These calculated values have been blurred a little, so none is exact.

Property: (−2/−4) CTL above the VBM; system: the Sr–vacancy complex (Sr_La–V_La) in A-type La2O3 (remark: the host may rearrange around Sr_La–v_La(-2)); approximate r²SCAN value: 0.98 eV.
The approximate HSE value of the highest TS energy among impurity hops for the Mg–vacancy pair moving on the Sc sublattice in bixbyite Sc2O3 (No. 206, net charge -4) (remark: The guest and the vacancy have formal charges of one sign, so they may repel, and be kept together only by the definition) is 1.82 eV.
Next is In0.25Ga0.75N on GaN(0001) with H incorporated interstitially at the interface (sheet concentration of 2.85×10¹⁴ atoms/cm²), where approximate r²SCAN puts the E(interstitial in In0.25Ga0.75N bulk) − E(main interface site) at 0.04 eV.
Going by approximate r2SCAN+rVV10, the W_sep for cubic Ge(110) on an orthorhombic PbZrO3(001) substrate should be 0.8 J/m^2.
Turning to the C–vacancy pair moving on the O sublattice in bixbyite Y2O3 (No. 206, doubly negative) (remark: At the highest saddle the closed shell isn't the lowest electronic state), the approximate r²SCAN Em (3D) amounts to 2.66 eV.
The value we adopt for the approximate r2SCAN+rVV10 with HSE06 band edges valence band lineup (bottom layer measured from the top layer) of the BiOCl/WSTe vdW heterojunction (remark: unreliable, as it has next to no gap; this method failed a lab check: barrier for holes) is 4.25 eV.
Property: binding energy Eb (Fermi energy at the conduction band edge, positive = bound); system: B on Ge's site next to Bi on Ge's site in diamond-cubic Ge (Fd-3m); approximate HSE value: 0.7 eV.
This section concerns Mg3Fe on amorphous HfSiO4 (remark: a learned potential made the glass), whose W_sep (unrelaxed) in approximate r²SCAN is 0.97 J/m^2.
Within the approximate HSE approximation, the metastable (+1/0) CTL below the CBM for the Si–O complex (Si_Ga–O_i) in monoclinic InGaZnO4 (No. 10, long-range-ordered alloy) takes the value 0.3 eV.
The approximate r2SCAN+rVV10 prediction for the W_sep of Zn(0001) on top of HfSi(210) is 1.54 J/m^2.
The table lists the approximate r2SCAN (VASP, relaxed) ΔΦBn for Sn for Si in plane 2 (site 4, with 1 Ti and 4 Si as neighbours) at a contact of amorphous Ti0.50Si0.50 on Si, sample 15 as about 0.06 eV.
[approximate r2SCAN+rVV10 with HSE06 band edges] The valence band lineup (bottom layer measured from the top layer) for the ZrS2/SnSe2 vdW heterojunction (remark: this method failed a lab check: barrier for holes) is 0.5 eV.
Here the binding energy Eb (Mg_Al (q = -1) + N_O (q = +3) -> (Mg_Al–N_O) (q = +2), positive = bound) for the Mg–N complex (Mg_Al–N_O) in rhombohedral LaAlO3 is given by approximate r²SCAN as about 0.4 eV.
For the metastable (+2/+1) CTL below the CBM for an oxygen divacancy (V_O–V_O) in ZnO, the approximate HSE value is 0.73 eV.
This section concerns the W–vacancy pair moving on the Ru sublattice in Ru, whose binding energy of the solute-vacancy pair (positive when bound) in approximate r²SCAN is 0.1 eV.
